According to ML-DFT (r2SCAN), RbAgMoO4 (Imma) has a shear modulus of elasticity of 12.8 GPa.

At the ML-DFT (r2SCAN) level, ScInB (R-3m) (remark: without LO-TO splitting) shows a highest Γ-point phonon frequency of 657 cm-1.

According to ML-r2SCAN+rVV10, (C10H10N2Cl)(PF6) (C2/m) has an estimated electronic band gap of 3.62 eV.

At the ML-DFT (r2SCAN) level, Cs3La2Y4Ti9N18 (P-3m1) shows an estimated electronic band gap of 0.00 eV.

At the ML-DFT (r2SCAN) level, the Ti2Ga3/Ga2AsP(001) contact shows an interface energy per unit area of 0.70 J/m^2.

At the ML-DFT (r2SCAN) level, Mg2Al2Sn5O15 (C2/m) shows a shear modulus of elasticity of 71 GPa.

According to ML-DFT (r2SCAN), calcium in aluminum at 800 K has a segregation free energy at grain boundaries (ΔF_seg) of -1.06 eV.

According to ML-HSE06+SOC, In0.4375Ga0.5625As0.375Sb0.625/In0.625Ga0.375As0.9375P0.0625 on In0.8125Al0.1875As(001) (remark: this method failed a lab check) has a valence band step from the second layer to the first layer of 0.50 eV.

At the ML-HSE06+SOC level, the GaSb/In0.4375Al0.5625As interface on InP(001) (remark: this method failed a lab check) shows a valence band step from the second layer to the first layer of 1.17 eV.

At the ML-r2SCAN with HSE06 band edges level, P on Se's site in Gd2O2(SeO4) (C2) (in the growth that favours it most) (remark: further charges may be stable) shows a formation energy with the Fermi level at midgap of 0.19 eV.

According to ML-HSE06+SOC, the Zn0.3125Cd0.6875Se/InAs interface on InP(001) (remark: this method failed a lab check) has a valence band step from the second layer to the first layer of -0.91 eV.

At the ML-HSE06+SOC level, In0.3125Al0.6875As0.875Sb0.125/In0.6875Al0.3125As on InAs(110) (remark: this method failed a lab check) shows a valence band step from the second layer to the first layer of 0.06 eV.

At the ML-DFT (r2SCAN) level, ZrAl4Ni4Sb2Pt4 (Fmmm) (remark: without LO-TO splitting) shows a highest Γ-point phonon frequency of 366 cm-1.

At the ML-r2SCAN+rVV10 with HSE06 band edges level, the orthorhombic BaZnF4(110)/orthorhombic Sb2S3(100) heterointerface shows a valence band step from the substrate to the film of -2.80 eV.

At the ML-r2SCAN+rVV10 level, CsLaGeTe3 (P21/m) shows a mh* of 1.38 mₑ.

At the ML-DFT (r2SCAN) level, a neutral N monovacancy (VN) in ZnBeGe2N4 (Cm) (N-rich) shows a formation energy of 2.70 eV.

At the ML-r2SCAN with HSE06's shift level, amorphous Co67Hf33 oxide (remark: a learned potential made the glass; this method failed a lab check) shows an estimated Tauc gap energy ET of 3.98 eV.

According to ML-r2SCAN+D3, a-Ge–Se (35 at.% Ge and 65 at.% Se) (remark: a learned potential made the glass) has an estimated electronic band gap ignoring tail states of 1.61 eV.

At the ML-r2SCAN, from the Fermi surface level, NbVCo2Au2 (Pmc21) shows a ⟨ωp⟩ of 2.05 eV.

According to ML-hybrid DFT (HSE06), NaCaPuCl6 (P-31c) has an estimated electronic band gap of 3.77 eV.

According to ML-DFT (r2SCAN), a-InWSnGaOx (In:W:Sn:Ga = 48:29:14:9) (remark: a learned potential made the glass) has a zero-frequency dielectric constant of 14.4.

At the ML-DFT (r2SCAN) level, SrMgRh2O5 (P2/m) shows an E_f of -1.86 eV/atom.

At the ML-r2SCAN with HSE06 band edges level, an Y monovacancy (VY) in SrSn(YO3)2 (R-3) (remark: further charges may be stable) shows an acceptor level (0/-1) above Ev of 1.50 eV.

At the ML-DFT (r2SCAN) level, a neutral Re vacancy in ZrReSi (P-62m) (Re-rich) shows a formation energy of 2.78 eV.